stannite Ag₂ZnSnS₄(001)/monoclinic Ba₂ZnO₃(001) by ML-r2SCAN+rVV10 with HSE06 band edges => valence offset (film less substrate) 0.93 eV
a-Si–Hf–Al–O (17.6 at.% Si, 9.7 at.% Hf, 7.3 at.% Al and 65.5 at.% O) by ML-r2SCAN+rVV10 (remark: a learned potential made the glass) => Young's modulus 89 GPa
Co₂RhScC (I4/mmm) by ML-r2SCAN => estimated band gap 0.00 eV
RuNa₂Br₂F₄ (Fmmm) by ML-r2SCAN+rVV10 => hole mass 3.5 m_e
CrLa₂O₆ (C2/c) by ML-HSE06 (remark: without LO-TO splitting) => highest zone-center phonon frequency 959 cm-1
a-InTeS (atomic ratio In:Te:S = 47:23:30) by ML-r2SCAN with HSE06's shift (remark: a learned potential made the glass; this method failed a lab check) => estimated Tauc gap 0.76 eV
In₀.₀₆₂₅Al₀.₀₆₂₅Ga₀.₈₇₅Sb/AlP interface, coherently strained to (001)-oriented GaSb by ML-HSE06 with spin–orbit coupling (remark: this method failed a lab check) => hole barrier from the first layer into the second 1.00 eV
NbZr₁₃As₃Se₁₆ (Ia3̄) by ML-optB86b-vdW => estimated band gap 0.00 eV
CuW2O7 (C2/c) by ML-r2SCAN+rVV10 => mean electron effective mass 3.4 m_e
Ba₃ScSiO₃F₇ (Cmcm) by ML-r2SCAN => estimated band gap 5.50 eV
Mg2RuH4 (Cmcm) by ML-r2SCAN => hole mass 0.93 m_e
AlFeLa₂O₆ (R3̄) by ML-r2SCAN+U and HSE06 => electronic permittivity 4.66
Si₀.₆₅₆₂₅Ge₀.₂₁₈₇₅Sn₀.₁₂₅/Si interface, coherently strained to (001)-oriented Ge by ML-HSE06 with spin–orbit coupling (remark: this method failed a lab check) => hole barrier from the first layer into the second 0.20 eV
AlN (F-43m), V on Al's site by an ML model of the study of a defect (r2SCAN, against HSE06's band edges) (remark: further charges may be stable) => defect's formation energy in mid-gap, under the growth that favours it 1.14 eV
3C-SiC(110) covered by Mg₅Ga₂ by ML-r2SCAN => interface energy 1.91 J/m²
orthorhombic Ge₂ON₂(110)/orthorhombic BiVO₄(010) by ML-r2SCAN+rVV10 with HSE06 band edges => valence offset (film less substrate) 0.07 eV
InₓAl₁₋ₓAs (x = 0.3125)/InP interface, coherently strained to (001)-oriented AlSb by ML-HSE06 with spin–orbit coupling (remark: this method failed a lab check) => hole barrier from the first layer into the second 0.13 eV
Au₃Pt₂Ba₃ (Cmcm) by ML-r2SCAN => plasma frequency 2.40 eV
a-SiO₂/a-HfO₂ interface with Ga–B oxide interlayer (cation ratio 75:25) by ML-r2SCAN (remark: a learned potential made the glass; this method failed a lab check; the HfO2 is largely crystalline) => threshold shift 0.097 V
Zn in Al at 800 K by ML-r2SCAN => free energy of segregation to grain boundaries -0.16 eV
cubic LaMg₂(110) grown on monoclinic BiVO₄(010) by ML-r2SCAN+rVV10 (remark: this method failed a lab check) => work of separation 2.60 J/m²
GaAs/GaAs₁₋ₓPₓ (x = 0.6875) interface, coherently strained to (110)-oriented Ge by ML-HSE06 with spin–orbit coupling (remark: this method failed a lab check) => electron barrier from the first layer into the second 0.18 eV
(110) Zn₂Au₄Sr surface (I4/mmm) by ML-r2SCAN => work function 3.88 eV
Cu₂Ga₆Cd₂Ba₅O₁₉ (C2/m) by ML-r2SCAN+U => formation energy -2.14 eV/atom
SiC(101̄0) (4H type) with a CoAl(110) overlayer by ML-r2SCAN+rVV10 (remark: this method failed a lab check) => work of separation 3.14 J/m²
Ca₀.₅Pb₀.₅Zr₀.₅Ge₀.₅O₃/KTaO₃ interface, coherently strained to (001)-oriented SrTiO₃ by an ML model of a dielectric-dependent hybrid with spin–orbit coupling (remark: this method failed a lab check) => hole barrier from the first layer into the second 1.26 eV
InₓAl₁₋ₓAs (x = 0.6875)/In₀.₀₆₂₅Al₀.₄₃₇₅Ga₀.₅As₀.₅Sb₀.₅ interface, coherently strained to (001)-oriented Al₀.₃₁₂₅Ga₀.₆₈₇₅Sb by ML-HSE06 with spin–orbit coupling (remark: this method failed a lab check) => hole barrier from the first layer into the second -0.31 eV
a-Ta–Ti–O (24.6 at.% Ta, 4.7 at.% Ti and 70.8 at.% O) by ML-r2SCAN+rVV10 (remark: a learned potential made the glass) => Young's modulus 95 GPa
Ga₂ZnHf₆ (P6̄2m), neutral point defect V_Hf, Hf-rich limit by ML-r2SCAN => formation energy 2.94 eV
(0001) silver aluminium oxide surface (R3̄m) by ML-r2SCAN => ionization energy 3.96 eV
AlGaN₂(101̄0) covered by VFe by ML-r2SCAN with HSE06 band edges (remark: this method failed a lab check) => electron barrier 1.54 eV
4H-SiC(0001) covered by HfPt₃ by ML-r2SCAN with HSE06 band edges (remark: this method failed a lab check) => electron barrier 1.74 eV